Values estimated by a neural network for possibly hypothetical materials (not calculations).

LuS (100) [Fm-3m] deposited on MoTe2 (0001) [P63/mmc] by ML-r2SCAN+rVV10 with HSE06 band edges (remark: this method failed a lab check) -> Schottky barrier height for electrons 0.3 eV
SrGa4 (101) [I4/mmm] deposited on ZnSiAs2 (110) [I-42d] by ML-r2SCAN+rVV10 with HSE06 band edges (remark: this method failed a lab check) -> Schottky barrier height for electrons 1.1 eV
TiB (001) [Pnma] deposited on Lu2WO6 (001) [P2/c] by ML-r2SCAN+rVV10 with HSE06 band edges (remark: this method failed a lab check) -> Schottky barrier height for electrons 0.7 eV
Mo (110) [Im-3m] deposited on ScAlN2 (010) [Pmc21] [wurtzite (10-10)] by ML-r2SCAN+rVV10 with HSE06 band edges (remark: this method failed a lab check) -> Schottky barrier height for electrons 1.7 eV